Properties predicted by machine learning for materials that may not exist (not first-principles results)

ML-r²SCAN predicts that EuPtGa4 in Pm has an estimated energy gap of 0.00 eV. ML-r²SCAN predicts that Sr3CaMn2O5S2 in I-4m2 has an estimated energy gap of 1.04 eV. ML-r²SCAN gives the Ca-Al-Ga-Pd compound Ca9Al6Ga2Pd12 in Cmcm an estimated energy gap of 0.00 eV. ML-r²SCAN gives Sb2SiTe4 in R-3m an estimated energy gap of 0.23 eV. ML-r²SCAN gives V8GaC4 in P63/mmc an estimated energy gap of 0.00 eV. ML-r2SCAN+rVV10 predicts that Tl2SnSb2S6 in P-3 has an estimated energy gap of 1.10 eV. ML-r²SCAN gives LaYW2Cl2O8 in Cm an estimated energy gap of 3.63 eV. ML-r2SCAN+U+rVV10 gives strontium vanadium chloride (Sr2VCl6) in C2/m an estimated energy gap of 3.31 eV.